Surrogate-model predictions

ML-HSE06 gives the nitrogen–indium complex ($\mathrm{N_{Si}}$–$\mathrm{In_{Si}}$) in beta-silicon nitride a pair binding energy ($\mathrm{In_{Si}}$[−] + $\mathrm{N_{Si}}$[−] ⇌ ($\mathrm{In_{Si}}$-$\mathrm{N_{Si}}$)[2−], isolated defects minus complex) of 0.11 eV.
ML-HSE06 predicts that the copper–magnesium complex ($\mathrm{Cu_{i}}$–$\mathrm{Mg_{In}}$) in cubic indium(III) oxide has a pair binding energy ($\mathrm{Mg_{In}}$[−] + $\mathrm{Cu_{i}}$[2+] ⇌ ($\mathrm{Mg_{In}}$-$\mathrm{Cu_{i}}$)[+], isolated defects minus complex) of 1.36 eV.
surrogate HSE06 predicts that Sr on Zr's site next to interstitial Cu in monoclinic ZrO2 [P21/c] has a pair binding energy ($\mathrm{Sr_{Zr}}$[2−] + $\mathrm{Cu_{i}}$[2+] ⇌ ($\mathrm{Sr_{Zr}}$-$\mathrm{Cu_{i}}$)[0], isolated defects minus complex) of 1.05 eV.
ML-HSE06 gives the chromium–tantalum complex ($\mathrm{Cr_{i}}$–$\mathrm{Ta_{Ga}}$) in gallium(III) arsenide (GaAs) (remark: shallow levels aren't counted) a (3+/2+) charge transition level below the CBM of 1.34 eV.
ML-predicted HSE06 predicts that the vacancy–indium complex ($\mathrm{Vac_{O}}$–$\mathrm{In_{Hf}}$) in hafnia (HfO$_2$) [Pca2$_1$] has a pair binding energy (neutral defects, isolated defects minus complex) of 4.03 eV.
estimated HSE06 gives the scandium–sodium complex ($\mathrm{Sc_{Ga}}$–$\mathrm{Na_{Ga}}$) in gallium(III) nitride (GaN) a pair binding energy (neutral defects, isolated defects minus complex) of 0.09 eV.
ML-HSE06 gives Cl on Si's site next to Pd on Si's site in diamond cubic Si [Fd-3m] (remark: shallow levels aren't counted) a (2+/+) charge transition level above the VBM of 0.46 eV.
ML-predicted HSE06 predicts that the lithium–selenium complex ($\mathrm{Li_{i}}$–$\mathrm{Se_{S}}$) in molybdenite (molybdenum disulphide) [P6$_3$/mmc] has a pair binding energy ($\mathrm{Se_{S}}$[0] + $\mathrm{Li_{i}}$[+] ⇌ ($\mathrm{Se_{S}}$-$\mathrm{Li_{i}}$)[+], isolated defects minus complex) of -0.08 eV.
ML-HSE06 gives the nitrogen–niobium complex ($\mathrm{N_{i}}$–$\mathrm{Nb_{Si}}$) in β-silicon carbide (remark: shallow levels aren't counted) a (2+/+) charge transition level above the VBM of 0.2 eV.
ML-predicted HSE06 predicts that the sodium–niobium complex ($\mathrm{Na_{i}}$–$\mathrm{Nb_{Si}}$) in α-quartz silicon dioxide has a pair binding energy (neutral defects, isolated defects minus complex) of 2.95 eV.
estimated HSE06 predicts that $\mathrm{Zn_{i}}$ migration in zirconium orthosilicate (ZrSiO$_4$) [I4$_1$/amd] (zircon-type, +2 charge state) has a migration barrier of 0.1 eV.
surrogate HSE06 predicts that the tungsten–tin complex ($\mathrm{W_{Al}}$–$\mathrm{Sn_{Al}}$) in aluminum arsenide (AlAs) has a pair binding energy ($\mathrm{Sn_{Al}}$[+] + $\mathrm{W_{Al}}$[+] ⇌ ($\mathrm{Sn_{Al}}$-$\mathrm{W_{Al}}$)[2+], isolated defects minus complex) of -0.18 eV.
estimated HSE06 predicts that the lithium–gallium complex ($\mathrm{Li_{i}}$–$\mathrm{Ga_{Al}}$) in theta-aluminum oxide (remark: shallow levels aren't counted) has a (+/−) charge transition level above the VBM of 5.93 eV.
surrogate HSE06 predicts that the germanium–carbon complex ($\mathrm{Ge_{Y}}$–$\mathrm{C_{Y}}$) in bixbyite yttria (remark: shallow levels aren't counted) has a (4−/5−) charge transition level above the VBM of 5.66 eV.
surrogate HSE06 gives the vacancy–sodium complex ($\mathrm{Vac_{Ga}}$–$\mathrm{Na_{Ga}}$) in monoclinic gallium(III) oxide (remark: shallow levels aren't counted) a (3−/4−) charge transition level above the VBM of 2.56 eV.
estimated HSE06 gives Ga on Si's site next to interstitial Si in Si2N2O [Cmc21] a pair binding energy ($\mathrm{Ga_{Si}}$[−] + $\mathrm{Si_{i}}$[0] ⇌ ($\mathrm{Ga_{Si}}$-$\mathrm{Si_{i}}$)[−], isolated defects minus complex) of 0.45 eV.
ML-r²SCAN gives $\mathrm{Ta_{i}}$ migration in tungsten diselenide (WSe$_2$) [P6$_3$/mmc] (bulk 2H, +2 charge state) a migration barrier of 1.63 eV.
ML-predicted HSE06 gives the magnesium–iron complex ($\mathrm{Mg_{Zn}}$–$\mathrm{Fe_{In}}$) in IGZO (InGaZnO$_4$) [P2/m] (ordered alloy phase) a pair binding energy (E$_F$ = E$_v$ + E$_g$/2, isolated defects minus complex) of 0 eV.
estimated HSE06 predicts that P on B's site next to interstitial Co in h-BN [P63/mmc] (remark: shallow levels aren't counted) has a (3+/+) charge transition level above the VBM of 1.51 eV.
ML-predicted HSE06 predicts that the nitrogen–carbon complex ($\mathrm{N_{O}}$–$\mathrm{C_{O}}$) in rutile germania has a pair binding energy ($\mathrm{C_{O}}$[0] + $\mathrm{N_{O}}$[0] ⇌ ($\mathrm{C_{O}}$-$\mathrm{N_{O}}$)[0], isolated defects minus complex) of 1.42 eV.
ML-estimated HSE06 predicts that the copper–tin complex ($\mathrm{Cu_{i}}$–$\mathrm{Sn_{C}}$) in carbon (C) [Fd$\bar{3}$m] has a pair binding energy (p-type limit, E$_F$ = E$_v$, isolated defects minus complex) of 0.01 eV.
ML-HSE06 predicts that the yttrium–iron complex ($\mathrm{Y_{Al}}$–$\mathrm{Fe_{Al}}$) in aluminum nitride (AlN) has a pair binding energy (neutral defects, isolated defects minus complex) of 0.09 eV.
ML-estimated HSE06 predicts that the scandium–boron complex ($\mathrm{Sc_{Hf}}$–$\mathrm{B_{Zr}}$) in HZO (HfZrO$_4$) [Pc] (ordered alloy phase) (remark: shallow levels aren't counted) has a (2−/3−) charge transition level below the CBM of 0.14 eV.
estimated HSE06 gives the fluorine–arsenic complex ($\mathrm{F_{i}}$–$\mathrm{As_{O}}$) in cubic cerium dioxide (remark: shallow levels aren't counted) a (0/2−) charge transition level below the CBM of 1.14 eV.
ML-predicted HSE06 gives the hydrogen–iron complex ($\mathrm{H_{i}}$–$\mathrm{Fe_{i}}$) in A-lanthana (remark: shallow levels aren't counted) a (3+/2+) charge transition level above the VBM of 2.39 eV.
ML-predicted HSE06 predicts that La on Zn's site next to interstitial H in ZnTe [F-43m] has a pair binding energy (neutral defects, isolated defects minus complex) of 2.83 eV.
surrogate HSE06 gives Hf migration by the interstitial mechanism in CdTe [F-43m] (zinc-blende, charge +2) a migration barrier of 1.28 eV.
estimated HSE06 predicts that the sodium–hydrogen complex ($\mathrm{Na_{i}}$–$\mathrm{H_{i}}$) in gallium antimonide (GaSb) has a pair binding energy ($\mathrm{H_{i}}$[−] + $\mathrm{Na_{i}}$[+] ⇌ ($\mathrm{H_{i}}$-$\mathrm{Na_{i}}$)[0], isolated defects minus complex) of 0.67 eV.
ML-HSE06 gives the zirconium–indium complex ($\mathrm{Zr_{Al}}$–$\mathrm{In_{La}}$) in rhombohedral LAO (remark: shallow levels aren't counted) a (+/−) charge transition level above the VBM of 5.3 eV.
estimated HSE06 predicts that the phosphorus–cobalt complex ($\mathrm{P_{Ge}}$–$\mathrm{Co_{Si}}$) in zinc blende SiGe (ordered alloy phase) (remark: shallow levels aren't counted) has a (+/0) charge transition level below the CBM of 1.09 eV.
ML-estimated HSE06 predicts that the rhenium–carbon complex ($\mathrm{Re_{Ca}}$–$\mathrm{C_{F}}$) in fluorite calcium fluoride (remark: shallow levels aren't counted) has a (2−/3−) charge transition level below the CBM of 0.29 eV.
surrogate HSE06 predicts that the antimony–gallium complex ($\mathrm{Sb_{Ti}}$–$\mathrm{Ga_{Ti}}$) in rutile (titania) has a pair binding energy ($\mathrm{Ga_{Ti}}$[0] + $\mathrm{Sb_{Ti}}$[+] ⇌ ($\mathrm{Ga_{Ti}}$-$\mathrm{Sb_{Ti}}$)[+], isolated defects minus complex) of 0.05 eV.